Estimates, from a fitted model

Columns: ML-estimated point of fusion [K]; ML-estimated rigidity modulus [GPa]; ML-estimated bulk modulus [GPa]; ML-estimated room-temperature thermal conductivity [W/(m K)]
KCl$_{0.6}$I$_{0.4}$, 960, 7.7, 15.5, 2.38
Nd$_{2}$NF$_{3}$, 1800, 57, 111, 2.99
NCl$_{3}$S, 260, 4.7, 8.5, 1.38
SeAg$_{4}$, 1100, 19, 74, 3.47
MoSe2F12, 360, 8, 13.7, 1.04
CaAl, 1200, 24, 40.4, 32.1
Cs$_{2}$LaBr$_{5}$, 990, 7.5, 14.5, 0.52
K$_{6}$La$_{2}$AuBr$_{15}$, 790, 7.2, 14.7, 0.458